Estimates, from a fitted model

For each compound: ML-estimated band gap energy [electron volts]; ML-estimated hardness [GPa]; ML-estimated highest phonon frequency [cm⁻¹]
tetragonal SnH8N2Cl4 [P4/mmm]: 3.80 0.72 2545
Gd3Mg0.5Si0.9Hf0.1S7: 2.73 4.06 521
NaK2As3H2O10: 4.96 2.11 1582
Tm4AlBiS9: 1.93 3.52 432
KSn2Cl5: 3.86 0.446 247
manganese carbodiimide (MnCN2): 3.50 4.61 1998
Cd0.17Zn0.83S: 3.28 2.01 343
Nd2AlCrO6: 3.50 13.1 750
Ba0.5Hg0.5SmCuS3: 1.99 2.52 318
gallane (GaH3): 5.73 1.77 2539
Sb2I2SeO11: 3.58 4.27 867
LaGdO3: 5.60 5.9 579
SrFBiP0.08S1.92: 1.09 1.45 398
Sn0.11Pb0.89Se: 0.10 0.53 50.3
CsCeAgS3: 1.85 1.79 333
Ag3GaS3: 1.90 1.29 365
BaSnS3: 1.69 2.19 342
Cd0.18Hg0.82Te: 0.13 0.411 153
GaCaO3: 4.11 8.7 727
Sr2.99Ba0.01C6O12N2 [P-3]: 5.25 2.85 1841
Rb2TlSbBr6: 2.09 0.56 176
Hf0.78Ga0.22O2: 5.46 12.5 785
Ca2.95Er0.05AgO4: 1.44 5.9 525
Li4As4SeO15: 4.76 3.38 1036
Fe0.75Co0.25S: 0.72 2.87 385
Ba0.5Be1.5GeO4: 5.68 8.2 1006
Co0.6Mn0.4Bi2Se4: 0.45 1.38 214
Sn2SbN3F2: 2.36 4.90 793
Cu2CdGeOSe3: 1.49 2.77 551
K2Zn(SiS3)2: 3.81 2.05 600
TlGa5S8: 3.05 2.86 426
Cu2Sn0.5Ge0.5S3: 1.30 3.08 389